Surrogate-model predictions for materials that may not exist (not first-principles results):

When BaZn2Al2N4 (Cm) is calculated with ML-r2SCAN shifted to the HSE06 gap, the estimated absorption onset relative to the band gap is 0.368 eV. When monoclinic Cu3O2(GeO3) (#14) is calculated with ML-r2SCAN shifted to the HSE06 gap, the estimated absorption onset relative to the band gap is 0.091 eV. When triclinic Au8H14Cl2N10 (#2) is calculated with ML-r2SCAN+rVV10 shifted to the HSE06 gap, the estimated absorption onset relative to the band gap is 0.225 eV. When monoclinic ZrO(SeO4) (#15) is calculated with ML-r2SCAN shifted to the HSE06 gap, the estimated absorption onset relative to the band gap is 0.233 eV. When triclinic TlSn2VF8 (#2) is calculated with ML-r2SCAN+U shifted to the HSE06 gap, the estimated absorption onset relative to the band gap is 0.253 eV. We ran ML-r2SCAN+U shifted to the HSE06 gap on rhombohedral Ni3B7O13I (#161) and found that its estimated absorption onset relative to the band gap is 0.021 eV. We ran ML-r2SCAN shifted to the HSE06 gap on triclinic Gd4Zr3O12 (#1) and found that its estimated absorption onset relative to the band gap is 0.106 eV. When AuAlSe2 (Pccm) is calculated with ML-r2SCAN+rVV10 shifted to the HSE06 gap, the estimated absorption onset relative to the band gap is 0.511 eV. When trigonal Ca3MgSi6S2O18 (#162) is calculated with ML-r2SCAN+U shifted to the HSE06 gap, the estimated absorption onset relative to the band gap is 0.219 eV. When monoclinic Na2Ce2NpTe6 (#12) is calculated with ML-r2SCAN+rVV10 shifted to the HSE06 gap, the estimated absorption onset relative to the band gap is 0.089 eV. We ran ML-r2SCAN+rVV10 shifted to the HSE06 gap on monoclinic K3La2HoS6 (#12) (remark: 4f levels left out) and found that its estimated absorption onset relative to the band gap is 0.380 eV. We ran ML-r2SCAN shifted to the HSE06 gap on orthorhombic strontium orthoplumbate (#55) and found that its estimated absorption onset relative to the band gap is 0.446 eV. When monoclinic Si9H12O3S (#4) is calculated with ML-r2SCAN+rVV10 shifted to the HSE06 gap, the estimated absorption onset relative to the band gap is 0.091 eV. When orthorhombic BaLaCuTe3 (#63) is calculated with ML-r2SCAN+rVV10 shifted to the HSE06 gap, the estimated absorption onset relative to the band gap is 0.677 eV. We ran ML-r2SCAN+rVV10 shifted to the HSE06 gap on orthorhombic Pb3SnTe4 (#31) and found that its estimated absorption onset relative to the band gap is 0.160 eV. We ran ML-r2SCAN+rVV10 shifted to the HSE06 gap on monoclinic KTlSiSe3 (#12) and found that its estimated absorption onset relative to the band gap is 0.397 eV. We ran ML-r2SCAN shifted to the HSE06 gap on rhombohedral Ba7CaCl12F52 (#148) and found that its estimated absorption onset relative to the band gap is 0.082 eV. We ran ML-r2SCAN shifted to the HSE06 gap on trigonal Li2CeF6 (#163) and found that its estimated absorption onset relative to the band gap is 0.098 eV. When triclinic NdAsO3 (#2) is calculated with ML-r2SCAN+U shifted to the HSE06 gap (remark: 4f levels left out), the estimated absorption onset relative to the band gap is 0.193 eV. We ran ML-r2SCAN shifted to the HSE06 gap on Dy2ErRh3Pb3Se9 (P-1) (remark: 4f levels left out) and found that its estimated absorption onset relative to the band gap is 0.230 eV. We ran ML-r2SCAN+rVV10 shifted to the HSE06 gap on triclinic C34H20CaO8 (#2) and found that its estimated absorption onset relative to the band gap is 0.050 eV. When tetragonal RbNa2AgS2 (#139) is calculated with ML-r2SCAN+rVV10 shifted to the HSE06 gap, the estimated absorption onset relative to the band gap is 0.655 eV. When CsRb2Lu3Co3O9 (Pmm2) is calculated with ML-r2SCAN+U shifted to the HSE06 gap, the estimated absorption onset relative to the band gap is 0.362 eV. When orthorhombic RbCdScSe3 (#63) is calculated with ML-r2SCAN shifted to the HSE06 gap, the estimated absorption onset relative to the band gap is 0.130 eV.